Estimates, from a fitted model

For each compound: ML-estimated formation enthalpy [eV per atom]; ML-estimated volume per atom [Å³]; ML-estimated bulk modulus [gigapascals]
YPd -0.86 22 92
MoO6P2 [P21212] -2.19 13.2 51
Cs2TaP6 -0.56 28 20.7
NaK₂HBr₂F₁₄ -1.68 15.1 15.1
CeSCl -2.59 24 65
ZrMgO₃ -3.52 11.2 161
TiCo₂Sb -0.46 14.0 167
SN₃ 0.68 14.9 11.2
Be3P2 -0.49 12.8 98
Yb₁₀Te₃ -0.91 33 33.3
CsC -0.02 34 14.7
IrCrI₆ -0.37 34 17.7
cubic GaH₂ [Fm-3m] 0.08 13.1 15.0
PbNa₂F₆ -2.51 14.1 29.7
TiLaPO₆ -3.26 12.6 114
Ag5SbS3I2 -0.24 25 29.7
SmO₂ -3.27 13.4 167
Mn₂CsO₂ -1.72 17.6 49.8
Sr₃As₂ -1.24 32 39.4
Ca2PdRuO6 -1.96 11.6 152
Cs₂Se -1.32 44 13.8
Gd2GeO5 -3.21 14.1 102
Mg0.14Cu0.86O -1.05 10.7 127
Cd₂KI₄Cl -1.04 37 13.7
CuAs₂ -0.07 18.4 83
Pt₂KBr₅ -0.77 29 15.7
KClO₂F₂ -1.07 17.0 13.9
Ni₀.₄Te₀.₆ -0.26 21 63
Pb2As -0.09 28 46.0
CuH10SeO9 -0.96 9.1 26.7
RbCrNb3Cl9 -1.60 23 29.2
K3Li(MoO4)2 -2.23 16.9 28.6